Machine-learning estimates, not calculations

rubidium iodide (100)/triclinic HZO(001) [baddeleyite (001)] interface
functional: estimated r2SCAN+rVV10
work of separation: 0.56 J/m2

trinickel boride (011)/dinickel germanide (001) interface
functional: estimated r2SCAN+rVV10
work of separation: 5.02 J/m2

I4/mmm In(101) on I4/mmm RbAgO(101)
functional: estimated r2SCAN+rVV10
remark: this method failed a lab check: work of separation
work of separation: 0.53 J/m2

P42/mnm RuO2(110) on P4/nmm LaOCl(001)
functional: estimated r2SCAN+rVV10
remark: this method failed a lab check: work of separation
work of separation: 0.51 J/m2